Approximate values from a learned model for real and hypothetical materials (not simulated directly)

Within ML-r2SCAN shifted to the HSE06 gap, Ba2Al2VTeHO10 (P-1) is found to have an ideal solar cell efficiency η (thickness L = 0.5 μm, direct absorption) of 0.0 %.
Within ML-r2SCAN shifted to the HSE06 gap, HoBi$_2$O$_4$I (No. 123) is found to have an ideal solar cell efficiency η (thickness L = 0.5 μm, direct absorption) of 6.9 %.
Within ML-r2SCAN+rVV10 shifted to the HSE06 gap, cadmium tetraiodomercurate(II) (No. 82) is found to have an ideal solar cell efficiency η (thickness L = 0.5 μm, direct absorption) of 10.2 %.
Within ML-r2SCAN shifted to the HSE06 gap, potassium osmium oxide (K$_2$OsO$_3$) (No. 176) is found to have an ideal solar cell efficiency η (thickness L = 0.5 μm, direct absorption) of 0.6 %.
Within ML-r2SCAN+rVV10 shifted to the HSE06 gap, potassium indium bromide (K$_3$InBr$_6$) (No. 14) is found to have an ideal solar cell efficiency η (thickness L = 0.5 μm, direct absorption) of 0.0 %.
Within ML-r2SCAN shifted to the HSE06 gap, La3Y3Si4O16F2 (Pbcm) is found to have an ideal solar cell efficiency η (thickness L = 0.5 μm, direct absorption) of 0.0 %.
Within ML-r2SCAN+rVV10 shifted to the HSE06 gap, Rb2NaNpO4 (P2/m) is found to have an ideal solar cell efficiency η (thickness L = 0.5 μm, direct absorption) of 1.0 %.
Ba4As2Te (Pnma) was studied in ML-r2SCAN+rVV10 shifted to the HSE06 gap, where its ideal solar cell efficiency η (thickness L = 0.5 μm, direct absorption) equals 27.5 %.
Within ML-r2SCAN+rVV10 shifted to the HSE06 gap, CsAg$_2$AsSe$_4$ (No. 23) is found to have an ideal solar cell efficiency η (thickness L = 0.5 μm, direct absorption) of 13.8 %.
sodium uranium chloride (NaUCl$_6$) (No. 12) was studied in ML-r2SCAN+rVV10 shifted to the HSE06 gap, where its ideal solar cell efficiency η (thickness L = 0.5 μm, direct absorption) equals 0.1 %.
aluminum palladium oxide (Al$_2$PdO$_5$) (No. 15) was studied in ML-r2SCAN+U shifted to the HSE06 gap, where its ideal solar cell efficiency η (thickness L = 0.5 μm, direct absorption) equals 4.8 %.
V$_3$SI$_3$Br$_4$ (No. 8) was studied in ML-r2SCAN+U shifted to the HSE06 gap, where its ideal solar cell efficiency η (thickness L = 0.5 μm, direct absorption) equals 27.9 %.
CoSb$_2$Mo$_2$O$_{10}$ (No. 2) was studied in ML-r2SCAN+U shifted to the HSE06 gap, where its ideal solar cell efficiency η (thickness L = 0.5 μm, direct absorption) equals 6.2 %.
Mn$_3$Cr$_2$Nb(AsO$_4$)$_6$ (No. 1) was studied in ML-r2SCAN+U shifted to the HSE06 gap, where its ideal solar cell efficiency η (thickness L = 0.5 μm, direct absorption) equals 20.5 %.
RaPH$_7$C$_2$O$_8$ (No. 166) was studied in ML-r2SCAN+rVV10 shifted to the HSE06 gap, where its ideal solar cell efficiency η (thickness L = 0.5 μm, direct absorption) equals 0.0 %.
Within ML-r2SCAN shifted to the HSE06 gap, sodium silver fluoride (Na$_5$AgF$_6$) (No. 12) is found to have an ideal solar cell efficiency η (thickness L = 0.5 μm, direct absorption) of 0.0 %.
Within ML-r2SCAN shifted to the HSE06 gap, BaAgAuF7 (P21) is found to have an ideal solar cell efficiency η (thickness L = 0.5 μm, direct absorption) of 5.1 %.
Within ML-r2SCAN shifted to the HSE06 gap, K2Tl3TeO6 (C2/m) is found to have an ideal solar cell efficiency η (thickness L = 0.5 μm, direct absorption) of 10.2 %.
NaAs(SO$_4$)$_2$ (No. 82) was studied in ML-r2SCAN shifted to the HSE06 gap, where its ideal solar cell efficiency η (thickness L = 0.5 μm, direct absorption) equals 0.0 %.
scandium aluminum fluoride (ScAlF$_6$) (No. 148) was studied in ML-r2SCAN shifted to the HSE06 gap, where its ideal solar cell efficiency η (thickness L = 0.5 μm, direct absorption) equals 0.0 %.
Mg$_5$Be$_7$As$_7$P (No. 2) was studied in ML-r2SCAN+rVV10 shifted to the HSE06 gap, where its ideal solar cell efficiency η (thickness L = 0.5 μm, direct absorption) equals 9.3 %.
nickel cobalt fluoride (NiCo$_2$F$_8$) (No. 12) was studied in ML-r2SCAN+U shifted to the HSE06 gap, where its ideal solar cell efficiency η (thickness L = 0.5 μm, direct absorption) equals 2.1 %.
rubidium calcium thorium selenide (Rb$_2$CaThSe$_4$) (No. 10) was studied in ML-r2SCAN+rVV10 shifted to the HSE06 gap, where its ideal solar cell efficiency η (thickness L = 0.5 μm, direct absorption) equals 2.3 %.
Cs2KLuCl6 (Fm-3m) was studied in ML-r2SCAN+rVV10 shifted to the HSE06 gap, where its ideal solar cell efficiency η (thickness L = 0.5 μm, direct absorption) equals 0.0 %.